Approximate values from a learned model for real and hypothetical materials (not simulated directly).

| compound | space group | method | predicted band-gap energy [eV] |
|---|---|---|---|
| magnesium zinc sulfide (MgZnS2) | P-4m2 | ML-r²SCANh | 3.92 |
| K2SrSn2S4 | P3 | ML-r²SCAN+rVV10 | 1.63 |
| calcium cobalt palladium boride (Ca2CoPd4B4) | Fmmm | ML-DFT-r2SCAN | 0.00 |
| Zr4V2Ge3 | P-62m | ML-rev-vdW-DF2 | 0.00 |